Estimates, from a fitted model

# ML-estimated fundamental band gap [electron volts]; ML-estimated heat conductivity [W/(cm K)]; ML-estimated Debye temperature [K]; ML-estimated static dielectric constant
Ca₂PO₃N = 5.39, 0.0317, 523, 11.5
Pb3Fe4H4Cl4O4 = 2.10, 0.0148, 213, 11.3
DyAl₃Br₁₂ = 5.10, 0.0057, 120, 4.70
YCu2.3Ag0.7Se3 = 1.02, 0.0078, 234, 15.4
BaZn₀.₅Cu₀.₅SO = 2.10, 0.0168, 297, 14.6
La₄In₀.₉₅Ga₀.₀₅SbS₉ = 2.14, 0.0076, 263, 20.8
In₀.₄₁Ga₀.₅₉P = 2.03, 0.160, 367, 11.9
Li₀.₃₃Ag₀.₆₇GaSe₂ = 2.04, 0.0077, 216, 9.4
Cs₉RbRu₆Cl₂₈ = 1.60, 0.0070, 142, 6.3
CuAl0.93In0.07Se2 = 2.52, 0.0258, 272, 8.5
RbHg9Te6Br7 = 2.23, 0.00308, 106, 16.7
Zn₂GeS₄ = 3.12, 0.0353, 317, 8.8
HgSeBr = 2.23, 0.00488, 123, 17.8
RbYTe₁.₄S₀.₆ = 2.62, 0.0154, 208, 11.1
Fe₀.₉Pb₀.₁Cl₂ = 3.47, 0.0152, 211, 6.4
HfBi₃TlS₆ = 0.97, 0.0066, 185, 99
In₂Bi₃Te₇I = 0.63, 0.0051, 147, 65
KBaH3 = 4.31, 0.0312, 266, 10.8
Cs₂HgS₀.₁₆Se₁.₈₄ = 2.73, 0.00411, 109, 8.1
Ba₆Si₃K₂O₁₃ = 5.43, 0.0128, 320, 13.9
PbBi₀.₃₂Sb₁.₆₈Te₄ = 0.22, 0.0086, 164, 233
CuSb(PS₃)₂ = 1.72, 0.0142, 237, 14.6
NaSbTe₂S₆ = 1.78, 0.0087, 189, 24.9
YbNdZrTl2S6 = 1.51, 0.0084, 215, 37.0